Machine-learning estimates, not calculations

According to surrogate HSE06, a S–Cl defect pair (S_As–Cl_i) in GaAs (gallium monoarsenide) (remark: shallow levels aren't counted) has a transition level (+2/0) above E_v of 0.34 eV.
According to ML-estimated HSE06, a Fe–Pd defect pair (Fe_Si–Pd_C) in 4H-carborundum (remark: shallow levels aren't counted) has a double acceptor level (-1/-2) above E_v of 2.5 eV.
According to ML-predicted HSE06, Nb on Ga's site next to Zn on Ga's site in wurtzite GaN (space group P63mc) (remark: shallow levels aren't counted) has a donor level (+1/0) above E_v of 2.55 eV.
At the ML-predicted HSE06 level, a C–Si defect pair (C_F–Si_Ca) in CaF2 (calcium difluoride) (space group Fm-3m) (remark: shallow levels aren't counted) shows a transition level (0/-2) above E_v of 7.74 eV.
At the ML-HSE06 level, a Se–Na defect pair (Se_O–Na_i) in quartz (silicon(IV) oxide) (space group P3221) (remark: shallow levels aren't counted) shows a transition level (+3/+1) above E_v of 0.11 eV.
At the ML-HSE06 level, a Nb–Sc defect pair (Nb_La–Sc_La) in hexagonal lanthanum(III) oxide (remark: shallow levels aren't counted) shows a double donor level (+2/+1) above E_v of 3.75 eV.
At the ML-estimated HSE06 level, a Si–Hf defect pair (Si_Hf–Hf_i) in monoclinic hafnium dioxide (space group P21/c) (remark: shallow levels aren't counted) shows a double acceptor level (-1/-2) above E_v of 5.17 eV.
At the surrogate HSE06 level, a Ti–N defect pair (Ti_Ga–N_i) in β-gallia (space group C2/m) (remark: shallow levels aren't counted) shows a double donor level (+2/+1) above E_v of 1.86 eV.
According to surrogate HSE06, an In–N defect pair (In_Al–N_i) in corundum (aluminium oxide) (remark: shallow levels aren't counted) has a transition level (-1/-3) above E_v of 7.96 eV.
According to ML-estimated HSE06, a Ta–Cu defect pair (Ta_Hf–Cu_i) in hafnon (hafnium(IV) silicate) (remark: shallow levels aren't counted) has an acceptor level (0/-1) above E_v of 5.92 eV.
According to ML-estimated HSE06, Nb on Zr's site next to interstitial Co in monoclinic ZrO2 (space group P21/c) (remark: shallow levels aren't counted) has a triple donor level (+3/+2) above E_v of 2.41 eV.
According to surrogate HSE06, a B–Ta defect pair (B_Si–Ta_Si) in beta-trisilicon tetranitride (remark: shallow levels aren't counted) has an acceptor level (0/-1) above E_v of 4.32 eV.
At the ML-estimated HSE06 level, Se on N's site next to Si on N's site in BN (space group F-43m) (remark: shallow levels aren't counted) shows a double donor level (+2/+1) above E_v of 1.12 eV.
According to ML-HSE06, Cd on Zn's site next to Li on Zn's site in zinc-blende ZnS (space group F-43m) (remark: shallow levels aren't counted) has an acceptor level (0/-1) above E_v of 0.58 eV.
According to ML-predicted HSE06, an Ag–H defect pair (Ag_Al–H_i) in AlN (aluminium nitride) (remark: shallow levels aren't counted) has a donor level (+1/0) above E_v of 0.49 eV.
At the ML-predicted HSE06 level, a Lu–P defect pair (Lu_Hf–P_Zr) in HfZrO4 (hafnium zirconate) (space group Pc) (long-range-ordered alloy) (remark: shallow levels aren't counted) shows a transition level (0/-2) above E_v of 4.49 eV.
At the ML-estimated HSE06 level, an Al–N defect pair (Al_C–N_i) in C (carbon) (space group Fd-3m) (remark: shallow levels aren't counted) shows a double acceptor level (-1/-2) above E_v of 4.15 eV.
At the ML-predicted HSE06 level, a Cl–Ge defect pair (Cl_Si–Ge_Si) in Si (elemental silicon) (remark: shallow levels aren't counted) shows a double donor level (+2/+1) above E_v of 0.53 eV.
According to estimated HSE06, Y on Sr's site next to a vacancy of Sr in tetragonal SrTiO3 (space group I4/mcm) (remark: shallow levels aren't counted) has a transition level (+1/-1) above E_v of 0.65 eV.
According to surrogate HSE06, a Mo–K defect pair (Mo_In–K_i) in CuAu-I ordered GaInAs2 (space group P-4m2) (long-range-ordered alloy) (remark: shallow levels aren't counted) has a double donor level (+2/+1) above E_v of 0.25 eV.
At the surrogate HSE06 level, a K–Ta defect pair (K_In–Ta_In) in InGaZnO4 (indium gallium zinc oxide) (space group P2/m) (long-range-ordered alloy) (remark: shallow levels aren't counted) shows a double donor level (+2/+1) above E_v of 0.27 eV.
According to ML-HSE06, Li on Zn's site next to interstitial Ni in zinc-blende ZnSe (space group F-43m) (remark: shallow levels aren't counted) has a donor level (+1/0) above E_v of 0.89 eV.
At the ML-HSE06 level, an In–Ta defect pair (In_W–Ta_W) in 2H-tungsten(IV) sulfide (remark: shallow levels aren't counted) shows a double acceptor level (-1/-2) above E_v of 0.38 eV.
According to ML-HSE06, Re on Mo's site next to Ti on Mo's site in 2H-MoS2 (space group P63/mmc) (remark: shallow levels aren't counted) has an acceptor level (0/-1) above E_v of 0.21 eV.
According to ML-predicted HSE06, a Ga–Zr defect pair (Ga_W–Zr_W) in 2H-tungsten(IV) selenide (remark: shallow levels aren't counted) has a triple acceptor level (-2/-3) above E_v of 1.07 eV.
According to surrogate HSE06, a Cl–vacancy defect pair (Cl_O–V_In) in bixbyite indium sesquioxide (space group Ia-3) (remark: shallow levels aren't counted) has a transition level (0/-2) above E_v of 1.79 eV.
According to ML-estimated HSE06, a Cl–Sb defect pair (Cl_O–Sb_Ge) in tetragonal germanium oxide (remark: shallow levels aren't counted) has a double donor level (+2/+1) above E_v of 3.66 eV.